At the ML-r²SCANh level, Nd2WO6 [P321] shows an ε_inf of 4.20.